Compound; Space group; Case; Functional; Remark; Ionization potential (IP) [eV]
C8H20N2O9; C2/c; (11-1) facet, from the bulk band edges; ML-DFT (r2SCAN); -; 6.27
Pb3CdS4; R-3m; (0001) facet, from the bulk band edges; ML-hybrid DFT (HSE06); -; 4.59
Ba2MgAs2; Cmc2_1; (110) facet, from the bulk band edges; ML-hybrid DFT (HSE06); -; 3.27
Y4CoSc3W4O24; P1; (101) surface, from the bulk band edges; ML-r²SCAN+rVV10; -; 6.93
Mg2NF; R-3m; (0001) facet, from the bulk band edges; ML-DFT (r2SCAN); -; 4.54
Y2Fe2MoO9; R3; (10-11) facet, from the bulk band edges; ML-r²SCAN+U; -; 7.03
Cr4GeO8; C2/m; (20-1) facet, from the bulk band edges; ML-hybrid DFT (HSE06); -; 7.86
NaNS2O4F2; P2_1/c; (11-2) facet, from the bulk band edges; ML-hybrid DFT (HSE06); -; 9.32
SrTb2Se4; Pnma; (101) facet, from the bulk band edges; ML-r²SCAN+rVV10; 4f levels left out; 6.00
BaZn(O2)2; I-42d; (116) facet, from the bulk band edges; ML-hybrid DFT (HSE06); -; 5.91
Pm2O2Se; P-3m1; (10-10) facet, from the bulk band edges; ML-hybrid DFT (HSE06); 4f levels left out; 6.04
KNpO2(CO3); Pmn2_1; (010) facet, from the bulk band edges; ML-hybrid DFT (HSE06); -; 5.61